ML-DFT-HSE06 predicts that SrRuIrO6 (P312) has an estimated least direct gap of 1.44 eV.